amorphous Al51K31Si18 oxide was studied in ML-r2SCAN+rVV10 (remark: a learned potential made the glass), where its Young's modulus (Y) equals 58 GPa.
amorphous tin gallium aluminum oxide (Ga/(Sn+Ga+Al) = 0.29, Al/(Sn+Ga+Al) = 0.15) was studied in ML-r2SCAN+rVV10 (remark: a learned potential made the glass), where its Young's modulus (Y) equals 135 GPa.